Machine-learning estimates, not calculations

With ML-predicted r2SCAN meta-GGA, we obtain for F interstitial migration in 3C-silicon carbide (1+ charge state) a migration barrier of 2.34 eV.
With estimated HSE06 hybrid DFT, we obtain for Y interstitial migration in zinc-blende gallium(III) phosphide (3+ charge state) a migration barrier of 1.67 eV.
Calculations on Ni migration by the interstitial mechanism in TiO2 (I41/amd) (anatase, charge +4) with estimated HSE06 hybrid DFT yield a migration barrier of 1.16 eV.
With estimated r2SCAN meta-GGA, we obtain for Co interstitial migration in fluorite-type calcium fluoride (neutral charge state) a migration barrier of 1.16 eV.
With estimated r2SCAN meta-GGA, we obtain for S migration by the vacancy mechanism in AlAs (F-43m) (zinc-blende, on As's site, paired with a vacancy of As, charge 0) a migration barrier of 2.53 eV.
Calculations on W migration by the interstitial mechanism in GaSb (F-43m) (zinc-blende, charge +1) with estimated HSE06 hybrid DFT yield a migration barrier of 0.97 eV.
Calculations on Sb interstitial migration in tetragonal zirconium dioxide (5+ charge state) with surrogate r2SCAN meta-GGA yield a migration barrier of 2.91 eV.
Calculations on Br migration by the vacancy mechanism in Ge (Fd-3m) (diamond-cubic, on Ge's site, paired with a vacancy of Ge, charge +2) with ML-estimated r2SCAN meta-GGA yield a migration barrier of 1.44 eV.